{"compound": "SmMgV", "space_group": "P-62m", "method": "ML-DFT (r2SCAN)", "plasma energy [eV]": 1.7}
{"compound": "InAs₁₋ₓPₓ (x = 0.4375)/GaSb heterojunction on In₀.₁₂₅Al₀.₈₇₅Sb(001)", "method": "ML-HSE06 + SOC", "remark": "this method failed a lab check", "electron barrier from the first layer into the second layer [eV]": 0.6}